ML estimates for known or invented materials

| Compound | Symmetry | System | Method | Defect formation enthalpy ΔH_f [eV] |
|---|---|---|---|---|
| Sr2YSbO6 | P21/c | neutral O vacancy, O-rich | ML-DFT (r2SCAN) | 4.87 |
| monoclinic RbAu(OH)4 | C2/m, No. 12 | neutral vacancy on the oxygen sublattice (VO), O-rich | ML-r2SCAN+rVV10 | 1.75 |
| monoclinic Y5Ta2O12 | C2/m, No. 12 | neutral vacancy on the oxygen sublattice (VO), O-rich | ML-DFT (r2SCAN) | 6.23 |
| Bi2In4Se9 | P21/m | neutral Se vacancy, Se-rich | ML-r2SCAN+rVV10 | 1.72 |